Surrogate-model predictions

formula  method  remark  work of interfacial separation [J/m2]
rock-salt NdS (100)/cubic Ge (100) junction  ML-estimated r2SCAN+rVV10  this method failed a lab check: work of separation  1.39
fcc Pt (111)/trigonal Ac2O3 (0001) junction  ML-estimated r2SCAN+rVV10  this method failed a lab check: work of separation  2
cubic LaH2 (110)/C15 ScNi2 (110) junction  ML-estimated r2SCAN+rVV10  -  2.29
orthorhombic ZrPtGe (001)/trigonal BiPO4 (0001) junction  ML-estimated r2SCAN+rVV10  this method failed a lab check: work of separation  1.5
cubic CaSe (100)/cubic SrTe (100) junction  ML-estimated r2SCAN+rVV10  -  0.33
hexagonal Re (0001)/monoclinic Pd7Se2 (10-1) junction  ML-estimated r2SCAN+rVV10  -  3.53
trigonal Ni2In3 (0001)/hexagonal WS2 (0001) junction  ML-estimated r2SCAN+rVV10  this method failed a lab check: work of separation  0.46
I4/mmm WSi2(001) on P4/mmm SrNb4O6(001)  ML-estimated r2SCAN+rVV10  -  1.32
rock-salt ErAs (100)/orthorhombic IrSi (011) junction  ML-estimated r2SCAN+rVV10  -  1.77
P4/mmm FePt(101) on P212121 Ag2GeO3(001)  ML-estimated r2SCAN+rVV10  this method failed a lab check: work of separation  2.17
Fddd TiSi2(111) on I4/mmm Sr2TiO4(001)  ML-estimated r2SCAN+rVV10  this method failed a lab check: work of separation  1.22
tetragonal Ni2B (101)/CrB-type NiB (111) junction  ML-estimated r2SCAN+rVV10  -  4.76
Pnma Cs2S(100) on I-4 ZnGa2S4(100)  ML-estimated r2SCAN+rVV10  -  0.43
orthorhombic perovskite NaMgF3 (001)/monoclinic LaTaO4 (100) junction  ML-estimated r2SCAN+rVV10  -  0.99
β-Ta2N (10-10)/trigonal SiTe2 (10-10) junction  ML-estimated r2SCAN+rVV10  -  2.5
trigonal TiSe2 (0001)/monoclinic MgV2O6 (10-1) junction  ML-estimated r2SCAN+rVV10  this method failed a lab check: work of separation  0.29
trigonal BaZnO2 (10-12)/hexagonal InGaO3 (11-20) junction  ML-estimated r2SCAN+rVV10  -  2.04
bcc Li (110)/zinc-blende AlSb (111)A junction  ML-estimated r2SCAN+rVV10  this method failed a lab check: work of separation  1.36
R-3c TeO3(0001) on R-3m LiCoO2(0001)  ML-estimated r2SCAN+rVV10  -  2.18
Fm-3m PbSe(111) on F-43m AlSb(111)B  ML-estimated r2SCAN+rVV10  -  1.03
trigonal La2O2S (0001)/rhombohedral Sb2Te2Se (0001) junction  ML-estimated r2SCAN+rVV10  -  0.39
Pm-3m TlBr(110) on Fm-3m LuN(100)  ML-estimated r2SCAN+rVV10  -  0.65
I4/mmm NbGa3(112) on Pm-3m CsCl(100)  ML-estimated r2SCAN+rVV10  this method failed a lab check: work of separation  0.54
rhombohedral Ti2O3 (0001)/rhombohedral ZrCl2 (0001) junction  ML-estimated r2SCAN+rVV10  this method failed a lab check: work of separation  0.48